crystal	symmetry	theory	remark	result
a-Sc–C–H (47 at.% Sc, 15 at.% C and 38 at.% H, 2.078 g/cm3)	-	ML-r²SCAN+rVV10	a learned potential made the glass	Young's modulus 93 GPa
trigonal BaTe3O10	P-3	ML-r²SCANh	-	formation energy -1.37 eV/atom
triclinic RbIn3Mo2O8(OH)6	P1	ML-r2SCAN	-	electron effective mass 3.3 m_e
trigonal La3MgP2N6	P-3m1	ML-r2SCAN	-	resistivity at 300 K 75 μΩ cm